These calculated values have been blurred a little, so none is exact.

The value we adopt for the approximate HSE06 hybrid DFT binding energy for neutral defects (positive means attraction) of a substitutional O impurity at the As site complexed with an interstitial H atom in GaAs is 2.96 eV.
Within approximate HSE06 hybrid DFT, the binding energy for neutral defects (positive means attraction) for a substitutional N impurity at the As site complexed with a substitutional Se impurity at the As site in GaAs comes to about -0.3 eV.
Property: binding energy for neutral defects (positive means attraction); system: B on Si's site next to a vacancy of C in 3C-SiC (F-43m); approximate HSE06 hybrid DFT value: 3.04 eV.
Approximate HSE06 hybrid DFT binding energy for neutral defects (positive means attraction) for a substitutional O impurity at the Se site complexed with an interstitial H atom in 2H-WSe$_2$: -0.2 eV.
In this work, the binding energy for neutral defects (positive means attraction) for S on O's site next to a vacancy of Zn in wurtzite ZnO (P63mc) (remark: S_O–v_Zn can rearrange into a lower defect) at the approximate HSE06 hybrid DFT level is 2.3 eV.
The approximate HSE06 hybrid DFT number for the binding energy for neutral defects (positive means attraction) of a substitutional La impurity at the Sr site complexed with a substitutional Na impurity at the Sr site in tetragonal SrTiO$_3$ (remark: sensitive to the host's soft mode; the perfect host can distort, which the reference lacks) is 3.26 eV.
For the binding energy for neutral defects (positive means attraction) of a substitutional F impurity at the O site complexed with a substitutional Mg impurity at the Hf site in monoclinic ordered Hf$_{0.5}$Zr$_{0.5}$O$_2$ (#7, ordered alloy) (remark: the host may rearrange around Mg_Hf(0)), approximate HSE06 hybrid DFT yields about 4.66 eV.
For a substitutional F impurity at the O site complexed with a substitutional Y impurity at the Al site in α-Al$_2$O$_3$ (#167), the binding energy for neutral defects (positive means attraction) expected from approximate HSE06 hybrid DFT is about 0.9 eV.
Property: binding energy for neutral defects (positive means attraction); system: a substitutional Na impurity at the Mg site complexed with a substitutional Ti impurity at the Mg site in MgO; approximate HSE06 hybrid DFT value: about 5.47 eV.
This section concerns N on O's site next to Ta on Hf's site in HfO2 (Pca21), whose binding energy for neutral defects (positive means attraction) in approximate HSE06 hybrid DFT is 3.55 eV.
As for Ba on Hf's site next to N on O's site in monoclinic HfO2 (P21/c) (remark: Ba_Hf–N_O(0) has rearranged away from the named sites; the host may rearrange around Ba_Hf–N_O(0); the host may rearrange around Ba_Hf(0)), the binding energy for neutral defects (positive means attraction) with approximate HSE06 hybrid DFT comes out at about 1.91 eV.
We consider a B substitutional complexed with an interstitial C atom in Si, for which the approximate HSE06 hybrid DFT binding energy for neutral defects (positive means attraction) is 2.41 eV.
We report the approximate HSE06 hybrid DFT binding energy for neutral defects (positive means attraction) for Al on B's site next to Be on B's site in h-BN (P63/mmc) as 0.4 eV.
